Surrogate-model predictions

With ML-estimated r²SCAN+rVV10, we obtain for P63/mmc LiNbO2(0001) on P63/m Si3N4(10-10) a work of separation of 2.1 J/m².
With ML-estimated r²SCAN+rVV10, we obtain for tetragonal ZnF₂ (110) covered by orthorhombic KAs (001) a work of separation of 0.75 J/m².
Calculations on P312 SrGeTeO6(11-22) on Fm-3m GeTe(111) with ML-estimated r²SCAN+rVV10 yield a work of separation of 1.17 J/m².
Calculations on cubic TaIr₃ (100) covered by W (100) [Im3̄m] with ML-estimated r²SCAN+rVV10 yield a work of separation of 6.17 J/m².
With ML-estimated r²SCAN+rVV10, we obtain for cubic NbRh₃ (100) covered by monoclinic Pd₇Se₂ (001) a work of separation of 4.07 J/m².
Calculations on R-3m KTbS2(10-14) on P4/nmm BiOF(001) with ML-estimated r²SCAN+rVV10 yield a work of separation of 0.51 J/m².
Calculations on cubic SrO (100) covered by tetragonal NiSi₃P₄ (100) with ML-estimated r²SCAN+rVV10 yield a work of separation of 0.44 J/m².
Calculations on orthorhombic CdP₂ (010) covered by orthorhombic K₂PtS₂ (001) with ML-estimated r²SCAN+rVV10 yield a work of separation of 0.78 J/m².